glassy 45.8SiO2–34.6ZrO2–11.7La2O3–7.8TiO2 (mol%); ML-r²SCAN+rVV10 (remark: a learned potential made the glass); Young's modulus 88 GPa
Sn0.125Si0.875/Ge0.875Si0.125 on a (001) Si0.65625Ge0.34375 substrate; ML-HSE06 with spin–orbit coupling (remark: this method failed a lab check); conduction band lineup (second layer measured from the first layer) 0.36 eV
KSbCl4 (No. 13), T/K = 300; ML-r²SCAN+rVV10; lattice thermal conductivity without isotope scattering 0.50 W/mK
Ba2Cs3Br2Cl5 (No. 139); ML-r²SCAN+rVV10; effective hole mass 4.7 m_e
Fm-3m Cu(100) on P-3m1 HfS2(0001); ML-r²SCAN+rVV10 with HSE06 band edges (remark: this method failed a lab check); Schottky barrier to the conduction band 0.23 eV
interface between ZrB12 and ZnO(0001); ML-r²SCAN with HSE06 band edges (remark: this method failed a lab check); Schottky barrier to the conduction band -0.77 eV
orthorhombic Ag2BaSnS4(001) on TiO2(100) (P42/mnm); ML-r²SCAN+rVV10 with HSE06 band edges; valence band lineup (film measured from the substrate) 2.59 eV
a-Al0.6Be0.4O1.3 on a WS2 monolayer substrate; ML-r²SCAN with hybrid band edges (remark: a learned potential made the glass; this method failed a lab check); conduction band lineup (insulator measured from the semiconductor) 2.42 eV
melt-quenched amorphous Ni54Ga29Si17; ML-DFT-r2SCAN (remark: a learned potential made the glass); ΔE_form -0.34 eV/atom
amorphous In97Ge3 oxide; ML-DFT-r2SCAN (remark: a learned potential made the glass); DC dielectric constant 15.9
In0.1875Ga0.8125As0.5625P0.4375/AlAs0.8125P0.1875 on GaAs(001); ML-HSE06 with spin–orbit coupling (remark: this method failed a lab check); conduction band lineup (second layer measured from the first layer) -0.04 eV
Sc2TeSe2 (No. 71), Mg-for-Sc substitution; ML-r²SCAN+rVV10 with HSE06 band edges (remark: further charges may be stable); (-/0) charge transition level above the VBM 0.00 eV
PbI2 monolayer supported on Ru(10-11); ML-r²SCAN+rVV10 with HSE06 band edges (remark: this method failed a lab check); Schottky barrier to the conduction band 0.38 eV
β-In0.25Ga1.75O3/β-AlGaO3 on β-AlIn0.5Ga0.5O3(−201); an ML model of a dielectric-dependent hybrid with spin–orbit coupling (remark: this method failed a lab check); valence band lineup (first layer measured from the second layer) 0.24 eV
I4/mcm CuAl2(101) on Pnna SnWO4(010); ML-r²SCAN+rVV10 (remark: this method failed a lab check); W_sep 0.70 J/m²
Be2GeTe4 (I-4), (001) surface; ML-r²SCAN+D4; specific surface energy 0.53 J/m²
I4/mcm BaTe2(101) on R-3m Sb2Te3(0001); ML-r²SCAN+rVV10 with HSE06 band edges; valence band lineup (film measured from the substrate) 0.22 eV
glassy 70.7SiO2–19.8Al2O3–9.6TiO2 (mol%); ML-DFT-r2SCAN (remark: a learned potential made the glass); energy of formation per atom -2.98 eV/atom
Cd2Ca6SeS7 (No. 139); ML-DFT-r2SCAN; isotopically pure average lattice thermal conductivity at 300 K (r2SCAN, BTE) 5.5 W/mK
amorphous Si14Ga5Ge5Se67S9; an ML model of a learned potential; mass per unit volume 3.50 g/cm^3
glassy 55BaO–45SiO2 (mol%); ML-DFT-r2SCAN (remark: a learned potential made the glass); DC dielectric constant 11.5
Fr3Cr2Mo3F22 (francium chromium molybdenum fluoride) (No. 121); ML-r²SCAN+U; shear modulus of elasticity 13.6 GPa
AlNaGeO4 (No. 74), temperature: 300; ML-DFT-r2SCAN; isotopically pure average lattice thermal conductivity at 300 K (r2SCAN, BTE) 15.0 W/mK
BiPtS3 (bismuth platinum sulfide) (No. 2), neutral S-site vacancy, S-rich; ML-DFT-r2SCAN; formation energy E_f 1.05 eV
PNSe (No. 19); ML-r²SCAN+D4; bulk elastic modulus 32.0 GPa
Pd8TcZn3Sr3O16 (No. 2); ML-DFT-r2SCAN; bulk elastic modulus 143 GPa
La2BaTe2Se2 (No. 148); ML-G0W0 with spin-orbit coupling; estimated band gap 2.86 eV
Sr0.5Pb0.5SnO3/KTa0.5Sb0.5O3 on SrZrO3(001); an ML model of a dielectric-dependent hybrid with spin–orbit coupling (remark: this method failed a lab check); valence band lineup (first layer measured from the second layer) 0.60 eV
V-Ru-Au compound V4RuAu2 (No. 139); ML-DFT-r2SCAN (remark: without LO-TO splitting); highest Γ-point phonon frequency 294 1/cm
Co3Ge4Bi3Pt2 (No. 21); ML-DFT-r2SCAN; estimated band gap 0.00 eV
W-Os compound W3Os (No. 59), (010) slab; ML-RPBE; Ead of N using RPBE -1.55 eV
Y2Te2O (No. 166), Cu-for-Y substitution, at the chemical potential limit most favorable to the defect; ML-r²SCAN+rVV10 with HSE06 band edges (remark: further charges may be stable); ΔHf (EF = E_VBM + Eg/2) 1.78 eV